Learned estimates of DFT results for materials that may not exist.

With ML-r²SCAN, we obtain for LaO2 (Pmc21) (remark: without LO-TO splitting) a highest optical phonon frequency at Γ of 882 cm^-1.
Calculations on Cs2LuS5N (P21/c) with ML-r2SCAN+rVV10 (remark: without LO-TO splitting) yield a highest optical phonon frequency at Γ of 1026 cm^-1.
Calculations on Hf5Ti12In4C13 (Amm2) with ML-r²SCAN (remark: without LO-TO splitting) yield a highest optical phonon frequency at Γ of 757 cm^-1.
Calculations on La3BeSbS7 (P63) with ML-r²SCAN (remark: without LO-TO splitting) yield a highest optical phonon frequency at Γ of 489 cm^-1.
Calculations on Ag9Se2F5 (Cmmm) with ML-r²SCAN (remark: without LO-TO splitting) yield a highest optical phonon frequency at Γ of 327 cm^-1.
With ML-r²SCAN, we obtain for Ti3NbVO11 (P21/m) (remark: without LO-TO splitting) a highest optical phonon frequency at Γ of 947 cm^-1.
Calculations on ScPd2In (P-62m) with ML-r²SCAN (remark: without LO-TO splitting) yield a highest optical phonon frequency at Γ of 213 cm^-1.
With ML-r2SCAN+rVV10, we obtain for Sr3ScInSb4 (P212121) (remark: without LO-TO splitting) a highest optical phonon frequency at Γ of 235 cm^-1.